Within ML-r2SCAN+rVV10 with HSE06 band edges, orthorhombic IrGe(001) on top of antifluorite potassium telluride (111) (remark: this method failed a lab check) is found to have an electron Schottky barrier of 0.87 eV.

Pr2MgNiO6 (space group R-3, rhombohedral) was studied in ML-r²SCAN, where its bulk modulus equals 169 GPa.

Sc6Ru6SiAu23 (space group P-31m, trigonal) was studied in ML-r²SCAN, where its elastic shear modulus equals 40.9 GPa.

Within ML-r2SCAN+rVV10, a film of δ-NbN(100) on cubic cadmium telluride (110) (remark: this method failed a lab check) is found to have a separation work of 0.75 J/m2.

Within ML-HSE, CsMgAuTe2 (space group Fdd2, orthorhombic) is found to have an estimated band gap of 2.67 eV.

CuMgGaSe3 (space group I-42d, tetragonal) (temperature: 300) was studied in ML-r2SCAN+rVV10, where its direction-averaged phonon thermal conductivity of the isotopically pure crystal at 300 K from the Boltzmann transport equation with r2SCAN equals 6.0 W/m-K.

a (201)-oriented HgAuSeF surface (space group Pmma, orthorhombic) (from the bulk band edges) was studied in ML-HSE, where its IP equals 6.02 eV.

Within ML-r2SCAN with HSE06's shift, amorphous Zr52Si31Ba17 oxide (remark: a learned potential made the glass; this method failed a lab check) is found to have an estimated Tauc-plot optical bandgap of 5.47 eV.

Within ML-HSE06 with spin–orbit coupling, GaAs0.875Sb0.125/In0.125Al0.875As on GaAs(001) (remark: this method failed a lab check) is found to have a band offset VBM(GaAs0.875Sb0.125) − VBM(In0.125Al0.875As) of 0.66 eV.

Within ML-HSE, La2SiO3S2 (space group I4/m, tetragonal) is found to have an electronic part of the relative permittivity (ε_el) of 4.68.

A Nd_Ca center in walstromite (BaCa2Si3O9) (at the allowed chemical potentials that minimize its formation energy) was studied in ML-r2SCAN with HSE06 band edges (remark: further charges may be stable), where its defect formation energy at mid-gap equals -0.77 eV.

Within ML-r²SCAN, PbSc2Te4 (space group P2/m, monoclinic) (temperature: 300) is found to have a direction-averaged phonon thermal conductivity of the isotopically pure crystal at 300 K from the Boltzmann transport equation with r2SCAN of 1.37 W/m-K.